Estimates, from a fitted model

For each compound: ML-estimated fundamental gap [eV]; ML-estimated heat of formation [eV/atom]; ML-estimated incompressibility [GPa]; ML-estimated static dielectric constant
RuP1.94Cl0.06O7 1.84 -2.0 45.4 7.5
Pnma BaZrS0.7Se2.3 1.39 -1.9 61 59
Al0.3Ga0.7Nb4Se8 0.18 -1.0 86 16
Ge0.3Si0.7As 1.14 -0.16 37.1 12
SrMoSe4 1.42 -0.9 33.6 12
P4/nmm Ca2FeBrO3 2.18 -2.6 76 13
Sr2YAsW2O12 4.17 -2.7 105 13
Na3Nb2Ag3Se8 1.85 -0.75 20.5 8
In1.17Ga0.83HgSe4 1.68 -0.58 36.0 13
NaVS3 1.29 -1.0 24.0 11
Mg2SnSe4 1.77 -1.0 42.9 11
AgSb2S3I 1.77 -0.28 22.4 37
MgSi2(PO5)2 8.18 -2.9 88 5.2
Cs1.75Rb0.25PdC2 2.89 -0.07 28.7 10
MgNaBiSe3 1.15 -0.9 36.7 34
Cd2Ge2As3P 0.92 -0.14 70 15
Cl0.5025Br0.1675S2 2.48 -0.12 9.9 5.7
Ba2SmInS5 2.85 -2.0 51 16
Cd0.1In0.93Te0.07As0.9 0.50 -0.28 57 15
Rh0.03Co0.97Sb2 0.18 -0.16 111 40
P42_12 Gd0.25Y0.75Sb2O4Cl 2.46 -2.3 69 17
Ca4LuIn3Se10 2.25 -1.5 42.3 13
P-3c1 Sr3Bi2TeO9 2.54 -2.1 105 29
InBi2ClO4 2.40 -1.5 75 23